Estimated by a model fitted to DFT

Migration of the Zr interstitial in bulk 2H-tungsten diselenide (charge state +2) was studied in ML-r²SCAN, where its migration barrier equals 1.72 eV.
Within estimated HSE, the Mg<sub>Hf</sub>–Ni<sub>i</sub> complex in monoclinic hafnia (space group P2<sub>1</sub>/c) is found to have an E<sub>b</sub> (neutral defects, isolated defects minus complex) of 4.88 eV.
Within ML-predicted HSE, the As<sub>C</sub>–Mg<sub>Si</sub> complex in 4H-silicon carbide (remark: shallow levels aren't counted) is found to have a (+1/0) CTL below the CBM of 2.63 eV.
Within estimated HSE, the H<sub>i</sub>–K<sub>i</sub> complex in quartz (silica) (space group P3<sub>2</sub>21) (remark: shallow levels aren't counted) is found to have a (0/-2) CTL above the VBM of 7.69 eV.
K migration by the vacancy mechanism in GaN (space group P63mc) (wurtzite, on Ga's site, paired with a vacancy of Ga, charge -5) was studied in ML-r²SCAN, where its migration barrier equals 2.44 eV.
Within surrogate HSE, Ca migration by the interstitial mechanism in Sc2O3 (space group Ia-3) (bixbyite, charge +2) is found to have a migration barrier of 1.79 eV.
Within ML-HSE, the Mg<sub>Ca</sub>–P<sub>F</sub> complex in calcium fluoride (space group Fm-3m) (remark: shallow levels aren't counted) is found to have a (+6/+4) CTL above the VBM of 2.01 eV.
The Al<sub>La</sub>–Se<sub>O</sub> complex in A-type lanthana was studied in ML-predicted HSE, where its E<sub>b</sub> ((Al<sub>La</sub>–Se<sub>O</sub>)<sup>0</sup> from Al<sub>La</sub><sup>0</sup> + Se<sub>O</sub><sup>0</sup>, isolated defects minus complex) equals 1.02 eV.
Within ML-predicted r²SCAN, migration of the Ni<sub>N</sub>–V<sub>N</sub> pair in WC-type tantalum nitride is found to have a migration barrier of 4.55 eV.
Al on Zr's site next to a vacancy of Zr in monoclinic ZrO2 (space group P21/c) was studied in ML-predicted HSE, where its E<sub>b</sub> (neutral defects, isolated defects minus complex) equals 1.09 eV.
Within ML-estimated HSE, the Ag<sub>Al</sub>–Ca<sub>Al</sub> complex in alpha-aluminum oxide (space group R-3c) (remark: shallow levels aren't counted) is found to have a (+1/0) CTL above the VBM of 0.75 eV.
Within ML-estimated HSE, In on Zn's site next to P on Zn's site in ZnTe (space group F-43m) is found to have an E<sub>b</sub> (neutral defects, isolated defects minus complex) of 1.57 eV.
The La<sub>C</sub>–Be<sub>i</sub> complex in cubic diamond (carbon) was studied in estimated HSE, where its E<sub>b</sub> (Fermi level in the middle of the gap, isolated defects minus complex) equals 2.38 eV.
The Ni<sub>i</sub>–Si<sub>i</sub> complex in silicon was studied in surrogate HSE (remark: shallow levels aren't counted), where its (0/-1) CTL above the VBM equals 1.04 eV.
Within surrogate HSE, the Ta<sub>Si</sub>–Ti<sub>Si</sub> complex in β-silicon nitride is found to have an E<sub>b</sub> ((Ta<sub>Si</sub>–Ti<sub>Si</sub>)<sup>-3</sup> from Ta<sub>Si</sub><sup>-1</sup> + Ti<sub>Si</sub><sup>-2</sup>, isolated defects minus complex) of 0.03 eV.
Sc on Ti's site next to a vacancy of Ti in rutile TiO2 (space group P42/mnm) was studied in surrogate HSE, where its E<sub>b</sub> ((Sc<sub>Ti</sub>–V<sub>Ti</sub>)<sup>-5</sup> from Sc<sub>Ti</sub><sup>-1</sup> + V<sub>Ti</sub><sup>-4</sup>, isolated defects minus complex) equals -0.29 eV.
Cr migration by the interstitial mechanism in Si2N2O (space group Cmc21) (orthorhombic, charge +3) was studied in ML-r²SCAN, where its migration barrier equals 0.72 eV.
Sr migration by the interstitial mechanism in ZrSiO4 (space group I41/amd) (zircon-type, charge +2) was studied in ML-predicted r²SCAN, where its migration barrier equals 0.4 eV.
The Te<sub>Ge</sub>–Cu<sub>i</sub> complex in germanium was studied in ML-predicted HSE (remark: shallow levels aren't counted), where its (+3/+1) CTL above the VBM equals 0.46 eV.
Within ML-HSE, In on Hf's site next to Y on Zr's site in HfZrO4 (space group Pc) (an ordered alloy) is found to have an E<sub>b</sub> ((In<sub>Hf</sub>–Y<sub>Zr</sub>)<sup>+1</sup> from In<sub>Hf</sub><sup>+1</sup> + Y<sub>Zr</sub><sup>0</sup>, isolated defects minus complex) of 0.83 eV.
Li on Zn's site next to interstitial Fe in wurtzite ZnO (space group P63mc) was studied in surrogate HSE, where its E<sub>b</sub> (Fermi level at the valence band maximum, isolated defects minus complex) equals 2.31 eV.
Within ML-estimated HSE, Al on W's site next to Mo on W's site in 2H-WS2 (space group P63/mmc) (remark: shallow levels aren't counted) is found to have a (-1/-2) CTL above the VBM of 0.54 eV.
Within ML-HSE, O migration by the interstitial mechanism in AlAs (space group F-43m) (zinc-blende, charge -2) is found to have a migration barrier of 1.92 eV.
Within ML-HSE, Fe on Al's site next to Sr on Al's site in wurtzite AlN (space group P63mc) is found to have an E<sub>b</sub> (neutral defects, isolated defects minus complex) of 0.5 eV.
Within ML-estimated HSE, W on Y's site next to interstitial H in cubic Y2O3 (space group Ia-3) (remark: shallow levels aren't counted) is found to have a (+3/+2) CTL below the CBM of 3.26 eV.
Within ML-r²SCAN, migration of the Ru interstitial in ordered zinc-blende InGaAs<sub>2</sub> (charge state +1) is found to have a migration barrier of 0.51 eV.
The Cu<sub>i</sub>–Cu<sub>i</sub> complex in magnesium oxide was studied in estimated HSE (remark: shallow levels aren't counted), where its (+2/0) CTL above the VBM equals 5.15 eV.
Within ML-predicted HSE, the B<sub>Ga</sub>–F<sub>As</sub> complex in gallium arsenide (remark: shallow levels aren't counted) is found to have a (0/-2) CTL above the VBM of 1.31 eV.
The Ta<sub>In</sub>–Be<sub>i</sub> complex in cubic indium(III) oxide was studied in ML-predicted HSE, where its E<sub>b</sub> (Fermi level at the host's own trapped hole's level, isolated defects minus complex) equals -1.36 eV.
The C<sub>i</sub>–Cu<sub>i</sub> complex in β-gallium(III) oxide was studied in ML-estimated HSE, where its E<sub>b</sub> (Fermi level in the middle of the gap, isolated defects minus complex) equals -0.28 eV.
Within estimated HSE, migration of the C interstitial in indium phosphide (charge state +4) is found to have a migration barrier of 1.76 eV.
Within ML-HSE, the Cl<sub>O</sub>–N<sub>i</sub> complex in cuprite copper(I) oxide is found to have an E<sub>b</sub> ((Cl<sub>O</sub>–N<sub>i</sub>)<sup>-2</sup> from Cl<sub>O</sub><sup>-1</sup> + N<sub>i</sub><sup>-1</sup>, isolated defects minus complex) of -0.4 eV.